| compound | space group | case | method | remark | result |
|---|---|---|---|---|---|
| La3Sc3Ru2O12 | P2_1, #4 | - | ML-r2SCAN meta-GGA | - | mean κ_lat at room temperature with no phonon–isotope scattering (r2SCAN phonon BTE) 3.9 W/m·K |
| Zr9Te4O3 | Pmmm | neutral O vacancy, O-rich | ML-r2SCAN meta-GGA | - | defect formation energy 5.37 eV |
| Fm-3m PbS(100) on Fm-3m Mg2Ge(110) | - | - | ML-r2SCAN+rVV10 with HSE06 band edges | - | band offset VBM(PbS) − VBM(Mg2Ge) -0.70 eV |
| amorphous HfO2/Ta3Be interface, with 2 interfacial O atoms per nm² | - | - | ML-r2SCAN meta-GGA | a learned potential made the glass | unrelaxed W_sep 3.43 J m-2 |
| Mg4Hg3As | P4/mmm, #123 | (104) surface | ML-r2SCAN meta-GGA | - | γ_surf 0.52 J m-2 |
| amorphous La44Hf25Al17Co14 oxynitride with 6% N | - | - | ML-r2SCAN+rVV10 | a learned potential made the glass | modulus of elasticity in tension 100 GPa |
| HgBi2S4 | P-3m1 | (0001) surface | ML-r2SCAN+rVV10 | - | E_vac − E_VBM 6.38 eV |
| AlIrSe3 | Pnma, #62 | - | ML-HSE06 with spin-orbit coupling where it matters, averaged at 300 K, over all directions | - | HSE06 mean hole effective mass m_h* 1.27 m_e |
| InTiTaO6 | P-31c | - | ML-r2SCAN+U | - | m_e* 1.34 m_e |
| P4/nmm HfSiS(001) on P63mc ZnO(11-20) | - | - | ML-r2SCAN+rVV10 with HSE06 band edges | this method failed a lab check | n-SBH 0.15 eV |
| amorphous ZrO2/largely disordered NbPt interface | - | - | ML-r2SCAN meta-GGA | a learned potential made the glass; this method failed a lab check | effective work function (EWF) 4.04 eV |
| Ca3NiGa2 | Pnma, #62 | - | ML-r2SCAN meta-GGA | - | plasma frequency 2.38 eV |